* triclinic C8H5FeNO2Zr (#2): ML-r2SCAN+rVV10 shifted to the HSE06 gap Abbe number (νd) 19.4
* orthorhombic HgGa4O7 (#31): ML-r2SCAN shifted to the HSE06 gap Abbe number (νd) 21.7
* triclinic C16H22N2Se5 (#1): ML-r2SCAN+rVV10 shifted to the HSE06 gap Abbe number (νd) 10.2
* orthorhombic RbLiHfO3 (#63): ML-r2SCAN shifted to the HSE06 gap Abbe number (νd) 46.0